Values estimated by a neural network for known or invented materials:

1. rhombohedral ZnBa [R$\bar{3}$m]: ML-HSE06 estimated band gap E$_{g}$ 0.00 eV
2. orthorhombic Tl$_{9}$Ni$_{2}$Al$_{3}$ [Immm], (001) facet: ML-r2SCAN+rVV10 work function 3.70 eV
3. trigonal Sc$_{12}$GeAs$_{8}$Se$_{3}$ [P3]: ML-r2SCAN incompressibility 88 GPa
4. Cs2ZrAs2O6 [P-3m1], V on Zr's site: ML-r2SCAN with HSE06 band edges (remark: further charges may be stable) (+/0) level relative to the valence band maximum 1.46 eV
5. orthorhombic ScYS$_{3}$ [Pnma], (121) facet, from the bulk band edges: ML-HSE06 ionization potential (IP) 6.62 eV
6. NiSO4 [Cmcm]: ML-r2SCAN+U and HSE06 electronic contribution to the dielectric constant 3.01
7. monoclinic Pd$_{2}$Ca$_{8}$O [Cm]: ML-r2SCAN ω$_{p}$ 2.41 eV
8. orthorhombic TaIBr$_{3}$ [Immm]: ML-r2SCAN+rVV10 estimated band gap E$_{g}$ 1.18 eV
9. tetragonal Zn$_{3}$Ag$_{3}$Zr$_{4}$ [P4/mmm], neutral Zn vacancy, in the zinc-rich limit: ML-r2SCAN formation energy E$_{f}$ 1.73 eV
10. monoclinic MoNbScO$_{7}$ [Cm]: ML-r2SCAN E$_{form}$ -2.79 eV/atom
11. amorphous Fe$_{44}$Co$_{21}$B$_{35}$ (at.%): ML-r2SCAN (remark: a learned potential made the glass) formation energy per atom -0.04 eV/atom
12. orthorhombic Au$_{2}$PdGaHf$_{2}$ [Pnma], (100) facet: ML-r2SCAN work function 3.84 eV